Surrogate-model predictions

AlN (P63mc), Li migration by the vacancy mechanism, wurtzite, on Al's site, paired with a vacancy of Al, charge -5 by surrogate r2SCAN meta-GGA → migration barrier 2.15 eV
3C-SiC, interstitial vanadium diffusion, doubly positive by ML-estimated r2SCAN meta-GGA → migration barrier 3.08 eV
zinc-blende ZnS, diffusion of zinc-site rhenium via zinc vacancies, singly negative by estimated HSE06 hybrid DFT → migration barrier 1.91 eV
GaN (P63mc), Re migration by the interstitial mechanism, wurtzite, charge +3 by estimated HSE06 hybrid DFT → migration barrier 2.13 eV
bixbyite In2O3, W(i) migration, triply positive by surrogate r2SCAN meta-GGA → migration barrier 1.77 eV
tetragonal SnO, Hf(i) migration, net charge +4 by surrogate HSE06 hybrid DFT → migration barrier 1.27 eV
zinc-blende ZnTe, Sb(i) migration, net charge 0 by ML-HSE06 hybrid DFT → migration barrier 0.61 eV
zinc-blende AlAs, Si(i) migration, net charge 0 by estimated HSE06 hybrid DFT → migration barrier 0.97 eV
bulk 2H-MoS2, P(i) migration, net charge 0 by ML-r2SCAN meta-GGA → migration barrier 0.83 eV
GeO2 (P42/mnm), Ga migration by the interstitial mechanism, rutile, charge +1 by surrogate r2SCAN meta-GGA → migration barrier 0.59 eV
Al2O3 (C2/m), Fe migration by the interstitial mechanism, θ-phase, charge +2 by ML-r2SCAN meta-GGA → migration barrier 0.57 eV
Si3N4 (P63/m), C migration by the interstitial mechanism, β-phase, charge 0 by estimated r2SCAN meta-GGA → migration barrier 1.13 eV